Calculated results with some random noise added

Q: What does approximate HSE06 give for a $\mathrm{H_{i}}$-$\mathrm{N_{i}}$ pair in baddeleyite-type hafnium oxide (remark: H_i–N_i(-2) can rearrange into a lower defect; the host may rearrange around H_i–N_i(-2); the host may rearrange around H_i–N_i(-4); H_i–N_i(-4) may not be converged; H_i–N_i can rearrange into a lower defect)?
A: The transition level above valence band (-2/-4) is 4.92 eV.

Task: estimate the approximate HSE06 result for Ge on Si's site next to Si on N's site in β-Si3N4 (P63/m) (remark: some electrons of Ge_Si–Si_N(-3) may be the host's own; Ge_Si–Si_N can rearrange into a lower defect).
Answer: transition level above valence band (-1/-3) 5.48 eV

Task: estimate the approximate HSE06 result for a $\mathrm{V_{N}}$-$\mathrm{H_{i}}$ pair in w-aluminum nitride.
Answer: transition level above valence band (0/-1) 4.92 eV

Q: What does approximate HSE06 give for a $\mathrm{N_{O}}$-$\mathrm{V_{Ga}}$ pair in InGaZnO$_{4}$ (IGZO) (P2/m) (modeled as an ordered alloy) (remark: the host may rearrange around N_O–v_Ga(+2); the host may rearrange around N_O–v_Ga(+1))?
A: The transition level above valence band (+2/+1) is 2.31 eV.

Q: What does approximate HSE06 give for a $\mathrm{Si_{Zr}}$-$\mathrm{Ti_{Zr}}$ pair in monoclinic zirconia (remark: some electrons of Si_Zr–Ti_Zr(-2) may be the host's own)?
A: The transition level above valence band (-1/-2) is 5 eV.

Task: estimate the approximate HSE06 result for $\mathrm{V_{Si}}$ in 4H-silicon carbide (P6$_{3}$mc) (remark: v_Si can rearrange into a lower defect).
Answer: transition level above valence band (-2/-3) 2.96 eV

Q: What does approximate HSE06 give for $\mathrm{O_{N}}$ in sinoite (disilicon dinitride oxide) (remark: some electrons of O_N(-3) may be the host's own)?
A: The transition level above valence band (-1/-3) is 6.12 eV.

Q: What does approximate HSE06 give for a $\mathrm{Zr_{Sc}}$-$\mathrm{V_{Sc}}$ pair in cubic scandium oxide (Ia-3) (remark: the host may rearrange around Zr_Sc–v_Sc(+2); the host may rearrange around Zr_Sc–v_Sc(+1))?
A: The transition level above valence band (+2/+1) is 0.61 eV.

Q: What does approximate HSE06 give for a $\mathrm{Ca_{Al}}$-$\mathrm{V_{Al}}$ pair in alpha-alumina (remark: Ca_Al–v_Al(0) can rearrange into a lower defect; Ca_Al–v_Al(-1) can rearrange into a lower defect; Ca_Al–v_Al can rearrange into a lower defect)?
A: The transition level above valence band (0/-1) is 1.05 eV.

Task: estimate the approximate HSE06 result for a $\mathrm{Al_{La}}$-$\mathrm{N_{O}}$ pair in hexagonal lanthanum oxide.
Answer: transition level above valence band (+2/-1) 2.19 eV

Q: What does approximate HSE06 give for a $\mathrm{As_{Si}}$-$\mathrm{C_{i}}$ pair in c-silicon?
A: The transition level above valence band (+1/0) is 0.67 eV.

Task: estimate the approximate HSE06 result for a $\mathrm{Cu_{Ga}}$-$\mathrm{Si_{As}}$ pair in zincblende gallium arsenide (F-43m) (remark: Cu_Ga–Si_As can rearrange into a lower defect).
Answer: transition level above valence band (-2/-3) 1.69 eV